Estimates for ideal, clean interfaces

Q: What does surrogate r2SCAN+rVV10 give for cubic K₂Te (111) with a monoclinic SnNb₂O₆ (100) overlayer?
A: The work of separation W_sep is 0.76 J/m^2.

Q: What does surrogate r2SCAN+rVV10 give for cubic NaCl (100) with a cubic Ni₃Si (100) overlayer (remark: this method failed a lab check: work of separation)?
A: The work of separation W_sep is 0.65 J/m^2.

Q: What does surrogate r2SCAN+rVV10 give for cubic Nb₃Pt (110) with a cubic SrTl (110) overlayer?
A: The work of separation W_sep is 2.54 J/m^2.

Task: estimate the surrogate r2SCAN+rVV10 result for K(110) on O-ended PtCoO2(0001) (delafossite structure) (remark: this method has passed no lab check, and failed one on pairs that react).
Answer: work of separation W_sep 2.74 J/m^2